Estimates, from a fitted model

# ML-estimated static dielectric constant; ML-estimated band gap [electronvolts]; ML-estimated volume per atom [Å^3]
Y4Ti3O12 = 48.2 3.8 11.66
Pbcn Hf3SnSe8 = 25.0 0.8 25.0
Sr3SmTa3O12 = 28.3 4.5 13.78
YTeTaO6 = 20.8 3.9 13.61
RbCd3I7 = 8.8 3.1 39.7
SrCa4Nb4O15 = 43.2 4.0 12.70
diyttrium tritelluride (Y2Te3) (R-3m) = 17.1 1.3 33.8
Ba2InNbMo0.018W0.002O6.06 = 30.9 3.5 14.17
Ba1.92La0.04Ce0.04MgSi1.92Ge0.08O7 = 8.7 6.3 15.05
SbY3O6 = 14.0 3.6 14.82
thallium phosphide (TlP) (Cmcm) = 21.5 0.47 25.6
Sr2SmVO6 = 18.8 2.9 14.74
Li0.04Y0.06MnO2 = 21.8 1.2 10.12
PrZrTaO6 = 35.2 4.2 13.33
K3RhF6 = 5.6 3.4 16.51
P-1 HfTi3O8 = 30.4 3.3 10.71
Ba3MnO6Pt = 14.6 1.9 15.57
RbNaGdRhS4 = 11.0 1.7 22.5
HgICl = 12.1 3.1 34.1
KP3H2O9 = 5.4 7.7 12.71
Li4BI3O14 = 7.5 3.8 12.23
Ca3LuRhO6 = 13.1 2.6 12.57
BaZrSe3 = 57 1.1 27.6
CdFeBr4 = 7.1 3.5 28.1
Li3MoN5O2Pb5S5 = 21.3 1.7 19.11
SrCoF5 = 7.6 3.2 13.81
I4/mcm Ba0.7Ca0.3ZrO3 = 48.2 5.0 14.27
SrHf0.62Ti0.38O3 = 54 3.6 12.96
Ba2Mg0.96Zn0.04WO6 = 18.4 3.6 13.31
P21/c Y2MnCoS6 = 17.0 0.9 19.28
Li2SnGeZn2O7 = 10.0 3.9 10.95
RhBr2.7Cl0.3 = 6.4 1.5 25.5